Estimated by a model fitted to DFT

| Crystal | Method | Remark | Work of interfacial separation [J/m^2] |
|---|---|---|---|
| Fm-3m ThSe(100) on Pnnm In4Se3(010) | surrogate r²SCAN+rVV10 | this method failed a lab check: work of separation | 0.6 |
| film of Pnma Cr₃C₂(100) on Pm-3m NiAl(110) | surrogate r²SCAN+rVV10 | - | 3.7 |
| film of Pm-3m LaPd₃(110) on Fd-3m ZnAl₂S₄(110) | surrogate r²SCAN+rVV10 | this method failed a lab check: work of separation | 1.6 |
| film of I4/mmm SnF₄(001) on I-42d CuInSe₂(110) | surrogate r²SCAN+rVV10 | - | 0.4 |